ML-r2SCAN predicts that Zr4TlFe9Te13 (space group #156) has a bulk modulus K of 31.3 GPa.
ML-r2SCAN gives Sc11Os4 (space group Fm-3m) a formation energy from the elements of -0.39 eV/atom.
ML-r2SCAN gives the RhBi/SiGe(001) metal-semiconductor junction an interface energy per unit area of -0.28 J/m².
ML-HSE06 gives RbInS2 (space group R-3m) an ε∞ of 4.95.
ML-r2SCAN+rVV10 with HSE06 band edges predicts that P-4m2 AlInP2(100) [zincblende (110)] on Pnma Ba3GeO(010) has a valence-band edge of AlInP2 above that of Ba3GeO of -1.18 eV.
ML-r2SCAN+rVV10 gives amorphous Nb84Co12Mo4 oxide (remark: a learned potential made the glass) a formation energy per atom of -2.75 eV/atom.
ML-r2SCAN predicts that Hf4W3Mo3Re2 (space group P-6m2) has a bulk modulus K of 234 GPa.
an ML model of a dielectric-dependent hybrid + SOC gives a β-Al0.25In0.25Ga1.5O3/β-AlInxGa1−xO3 (x = 0.25) heterostructure on a (001) β-Al0.75Ga1.25O3 substrate (remark: this method failed a lab check) a valence-band edge of β-Al0.25In0.25Ga1.5O3 above that of β-AlIn0.25Ga0.75O3 of 0.16 eV.